Values estimated by a neural network for real and hypothetical materials (not calculations).

Calculations on a largely disordered BeIr gate electrode on a-HfO2, with 2 O/nm² at the interface with ML-r2SCAN (remark: a learned potential made the glass) yield an unrelaxed W_sep of 3.30 J/m².

Calculations on crystalline Co3TiC4 on amorphous Al2O3 with ML-r2SCAN (remark: a learned potential made the glass) yield an unrelaxed W_sep of 1.36 J/m².

Calculations on TlV on amorphous HfSiO4 with ML-r2SCAN (remark: a learned potential made the glass) yield an unrelaxed W_sep of 0.31 J/m².

Calculations on TiPt on amorphous Al2O3 with ML-r2SCAN (remark: a learned potential made the glass) yield an unrelaxed W_sep of 2.74 J/m².

Calculations on Y3Ag on amorphous HfO2 with ML-r2SCAN (remark: a learned potential made the glass) yield an unrelaxed W_sep of 3.73 J/m².

With ML-r2SCAN, we obtain for a Cd3Os gate electrode on a-Al2O3, with 2 O/nm² at the interface (remark: a learned potential made the glass) an unrelaxed W_sep of 1.57 J/m².

Calculations on an Au3Ba gate electrode on a-ZrO2 with ML-r2SCAN (remark: a learned potential made the glass) yield an unrelaxed W_sep of 1.51 J/m².

Calculations on a crystalline Zr3Hf gate electrode on a-ZrO2 with ML-r2SCAN (remark: a learned potential made the glass) yield an unrelaxed W_sep of 4.42 J/m².

Calculations on a crystalline MgNb gate electrode on a-HfO2, with 7 O/nm² at the interface with ML-r2SCAN (remark: a learned potential made the glass) yield an unrelaxed W_sep of 3.04 J/m².

With ML-r2SCAN, we obtain for crystalline Ti3HfN4 on amorphous HfO2 (remark: a learned potential made the glass) an unrelaxed W_sep of 2.01 J/m².

Calculations on crystalline RhRu on amorphous HfO2 with ML-r2SCAN (remark: a learned potential made the glass) yield an unrelaxed W_sep of 1.48 J/m².

With ML-r2SCAN, we obtain for a crystalline PdCr gate electrode on a-HfO2 (remark: a learned potential made the glass) an unrelaxed W_sep of 2.30 J/m².

With ML-r2SCAN, we obtain for an AgIr gate electrode on a-Al2O3, with 4.5 O/nm² at the interface (remark: a learned potential made the glass) an unrelaxed W_sep of 2.03 J/m².

With ML-r2SCAN, we obtain for a crystalline Ag3Re gate electrode on a-ZrO2, with 7 O/nm² at the interface (remark: a learned potential made the glass) an unrelaxed W_sep of 2.52 J/m².

With ML-r2SCAN, we obtain for largely disordered Ag3Ru on amorphous HfO2 with 7 O/nm² between them (remark: a learned potential made the glass) an unrelaxed W_sep of 2.81 J/m².

With ML-r2SCAN, we obtain for a crystalline MoRe gate electrode on a-ZrO2, with 2 O/nm² at the interface (remark: a learned potential made the glass) an unrelaxed W_sep of 2.99 J/m².

Calculations on a crystalline Nb3YN4 gate electrode on a-ZrO2 with ML-r2SCAN (remark: a learned potential made the glass) yield an unrelaxed W_sep of 2.32 J/m².

With ML-r2SCAN, we obtain for Al3Be on amorphous HfSiO4 with 7 O/nm² between them (remark: a learned potential made the glass) an unrelaxed W_sep of 2.37 J/m².

With ML-r2SCAN, we obtain for a Tc3Ta gate electrode on a-ZrO2 (remark: a learned potential made the glass) an unrelaxed W_sep of 2.98 J/m².

Calculations on a Mg3Si gate electrode on a-HfO2, with 2 O/nm² at the interface with ML-r2SCAN (remark: a learned potential made the glass) yield an unrelaxed W_sep of 2.94 J/m².

Calculations on largely disordered Al3Ru on amorphous Al2O3 with 2 O/nm² between them with ML-r2SCAN (remark: a learned potential made the glass) yield an unrelaxed W_sep of 2.74 J/m².

Calculations on ScV on amorphous SiO2 with ML-r2SCAN (remark: a learned potential made the glass) yield an unrelaxed W_sep of 3.29 J/m².

With ML-r2SCAN, we obtain for crystalline Mo3WC4 on amorphous HfO2 with 2 O/nm² between them (remark: a learned potential made the glass) an unrelaxed W_sep of 2.65 J/m².

With ML-r2SCAN, we obtain for a FeTi gate electrode on a-HfO2 (remark: a learned potential made the glass) an unrelaxed W_sep of 3.56 J/m².

With ML-r2SCAN, we obtain for a Ti3Ni gate electrode on a-HfO2, with 4.5 O/nm² at the interface (remark: a learned potential made the glass) an unrelaxed W_sep of 3.86 J/m².

Calculations on a La3Au gate electrode on a-ZrO2, with 4.5 O/nm² at the interface with ML-r2SCAN (remark: a learned potential made the glass) yield an unrelaxed W_sep of 4.21 J/m².

With ML-r2SCAN, we obtain for Mo3Au on amorphous Al2O3 (remark: a learned potential made the glass) an unrelaxed W_sep of 1.35 J/m².

With ML-r2SCAN, we obtain for a largely disordered Ta3Ca gate electrode on a-HfSiO4 (remark: a learned potential made the glass) an unrelaxed W_sep of 3.25 J/m².

Calculations on a Cd3Ta gate electrode on a-ZrO2, with 4.5 O/nm² at the interface with ML-r2SCAN (remark: a learned potential made the glass) yield an unrelaxed W_sep of 2.66 J/m².

With ML-r2SCAN, we obtain for a Co3Mo gate electrode on a-HfO2 (remark: a learned potential made the glass) an unrelaxed W_sep of 2.27 J/m².

Calculations on a largely disordered Ca3Ir gate electrode on a-ZrO2 with ML-r2SCAN (remark: a learned potential made the glass) yield an unrelaxed W_sep of 3.67 J/m².

Calculations on OsTa on amorphous ZrO2 with ML-r2SCAN (remark: a learned potential made the glass) yield an unrelaxed W_sep of 3.67 J/m².